Machine-learning estimates, not calculations

1. zinc-blende InP in F-43m, B on the In sublattice and Re occupying one In site on neighbouring sites: surrogate HSE06 Fermi-level-dependent binding energy at mid-gap 0.02 eV
2. InGaZnO4 in P2/m, Ti substituting for Zn next to a Zn_Ga substitution, an ordered alloy: ML-estimated HSE06 fixed-charge binding energy for Ti_Zn(+2) + Zn_Ga(-1) → Ti_Zn–Zn_Ga(+1) 0.78 eV